Wherever a method is named below, the value is a machine-learned estimate of what it would give, not a calculation or measurement. Some random noise has been added.

The ML-estimated HSE06 result for the attachment energy (one extra neutral interstitial joining a neutral cluster, positive if bound) of the H_i defect trapped by the Ga2V cluster in silicon is about 2.78 eV.
Estimated neutral-pair binding energy for the Cr_i defect and substitutional Bi on the O site side by side in quartz-type GeO2 (ML-estimated HSE06): 2.3 eV.
Checked the ML-estimated r2SCAN interfacial work of separation (both surfaces relaxed, impurity retained by the one that binds it more strongly) for the TiN(001)/Hf-ended HfB2(0001) (aluminium diboride structure) interface after the addition of 0.36 ML of H (remark: not checked against measurements) and got 1.08 J/m².
If ML-estimated HSE06 is used for the nearest-neighbour pair of the Ru-on-W substitution and an added Mo atom on top of the layer in monolayer WSe2, the resulting defect-pair binding energy (all species neutral, positive for attraction) is 2.9 eV.
Within ML-estimated r2SCAN, the relaxed work of separation (cost per unit area of detaching the film, with the impurity on the more favourable face) for the V(110)/TiO2(100) (rutile structure) stack with Al at an areal density of 6.2 nm^-2 between the layers (remark: not checked against measurements) comes to 1.8 J/m².
Within the ML-estimated r2SCAN approximation, the separation energy per unit area (after relaxation, impurity kept on the side that minimizes the energy) for Al(001) on Mo2C(110) (ζ-Fe2N structure) with Si at an areal density of 2.5 nm^-2 trapped beneath the film (remark: not checked against measurements) takes the value 2.83 J/m².
Based on ML-estimated HSE06, the binding energy (neutral pair relative to its separate neutral parts, positive if bound) for the first-neighbour pair formed by Mo substituting for Zn and an empty Zn lattice site in zinc-blende ZnS is estimated at about 3.75 eV.
If you need the binding energy (separated minus paired, all defects neutral) for Na occupying one Ge site and Mg on the Si sublattice side by side in SiGe, ordered as zinc blende (the real alloy is random), ML-estimated HSE06 gives 1.9 eV.
ML-estimated HSE06 puts the pair stabilization energy (energy saved by combining two neutral defects into a neutral complex) for the nearest-neighbour pair of Na occupying one Ca site and P at a site normally held by F in fluorite CaF2 at 2.6 eV.
Within the ML-estimated r2SCAN approximation, the bulk-to-interface segregation energy for one C atom in an interstitial position at the interface of SiGe(001) with an overlayer of CoSi (remark: an idealized interface) takes the value -2.58 eV.
Result for an extra Sc atom between lattice sites next to a single Br atom replacing O in polar orthorhombic HfO2, ML-estimated HSE06 level, binding energy (neutral pair relative to its separate neutral parts, positive if bound): -0.45 eV.
Note on the Mo_i defect and an extra Fe atom between lattice sites side by side in Si: pair binding energy (neutral charge states, negative if unbound) with ML-estimated HSE06 is 1.69 eV.
For an interface between YIn and Si(111) containing Sn on a host lattice site (remark: an idealized interface), the ML-estimated r2SCAN segregation energy (dopant energy at the best interface site minus that inside the semiconductor) is -0.5 eV.
The binding energy (drop in energy from two distant neutral defects to one neutral pair) that ML-estimated HSE06 assigns to the nearest-neighbour configuration of Ru on the Ge sublattice and Y at a site normally held by Si in SiGe, ordered as zinc blende (the real alloy is random) is about 2.1 eV.
Result for the Au(111)/LiTaO3(10-10) (lithium niobate structure) boundary decorated with 2.8 B atoms per square nanometre (remark: not checked against measurements), ML-estimated r2SCAN level, interfacial work of separation (both surfaces relaxed, impurity retained by the one that binds it more strongly): 0.5 J/m2.
Question: For the W_i defect located at the Si(001)/Ta2C (relaxed from COD 8101059) boundary (remark: an idealized interface), what is the segregation energy (dopant energy at the best interface site minus that inside the semiconductor) in ML-estimated r2SCAN? Answer: about -3.1 eV.
